# Estimates from a network trained on simulations for materials that may not exist

With ML-r²SCAN, we obtain for melt-quenched amorphous HfO₂-TiO₂-Al₂O₃ (molar ratio 85:11.4:3.6) (remark: a learned potential made the glass) a static dielectric constant of 19.3.

Calculations on melt-quenched amorphous Ta₂O₅-Nb₂O₅-HfO₂ (molar ratio 52.3:27.9:19.8) with ML-r²SCAN (remark: a learned potential made the glass) yield a static dielectric constant of 19.7.

Calculations on amorphous Si39B33La28 oxynitride with 19% N with ML-r²SCAN (remark: a learned potential made the glass) yield a static dielectric constant of 10.6.

With ML-r²SCAN, we obtain for amorphous Ga66Hf14Si13Zr7 oxynitride with 7% N (remark: a learned potential made the glass) a static dielectric constant of 12.2.

With ML-r²SCAN, we obtain for amorphous Si77Ca23 oxynitride with 50% N (remark: a learned potential made the glass) a static dielectric constant of 8.7.

With ML-r²SCAN, we obtain for amorphous Al50Si38Sr12 oxynitride with 11% N (remark: a learned potential made the glass) a static dielectric constant of 7.6.

With ML-r²SCAN, we obtain for melt-quenched amorphous HfO₂-Sc₂O₃-Al₂O₃ (molar ratio 52.9:25:22.1) (remark: a learned potential made the glass) a static dielectric constant of 16.5.

Calculations on amorphous Nb77La23 oxide with ML-r²SCAN (remark: a learned potential made the glass) yield a static dielectric constant of 23.1.